Estimated by a model fitted to DFT

Compound	Functional	Remark	Work of separation [J/m2]
cubic TiW(111) [bcc (111)]/orthorhombic Sr₂Nb₂O₇(010) interface	ML-estimated r2SCAN+rVV10	this method failed a lab check: work of separation	2.62
Cmcm HfSi2(010) on R-3m Sr2NBr(0001)	ML-estimated r2SCAN+rVV10	this method failed a lab check: work of separation	0.56
MoSi-terminated Mo₃Si(001)/Y(0001) interface	ML-estimated r2SCAN+rVV10	this method has passed no lab check, and failed one on pairs that react	3.19
bcc W(110)/cubic HfW₂(100) interface	ML-estimated r2SCAN+rVV10	-	5.71
Fd-3m Ti2C(111) on P-3m1 TiS2(0001)	ML-estimated r2SCAN+rVV10	this method failed a lab check: work of separation	3.94
cubic TbHg(111)/cubic HfRu(110) interface	ML-estimated r2SCAN+rVV10	-	3.01
Pnma PtGe(001) on Fd-3m LiGa(111)	ML-estimated r2SCAN+rVV10	-	1.66
FeB-type ZrGe(001)/tetragonal Zr₅Te₄(100) interface	ML-estimated r2SCAN+rVV10	-	1.11